Surrogate-model predictions

- film of MgGeO$_3$(11$\bar{1}$) (C2/c) on Ca$_2$GeO$_4$(100) (Pnma): ML-r²SCAN+rVV10 work of separation 1.19 J/m²
- Fd-3m ZrMo2(110) on R-3m NaInS2(10-14): ML-r²SCAN+rVV10 (remark: this method failed a lab check: work of separation) work of separation 2.17 J/m²